# Predictions of a model fitted to DFT for possibly hypothetical materials (not simulated directly)

Calculations on Sr8Zr7VO24 [Fddd] with ML-r²SCAN yield an electron effective mass of 2.06 m_0.

With ML-r2SCAN+rVV10, we obtain for IrPSeS3 [C2/m] an electron effective mass of 0.64 m_0.